K3Li9Ta4O16 [Pmn2_1] | ML-r2SCAN meta-GGA | modulus of elasticity in shear: 28.9 GPa
K2PtCl6 [Fm-3m], (211) surface, from the bulk band edges | ML-r²SCAN+rVV10 | ionization potential: 7.35 eV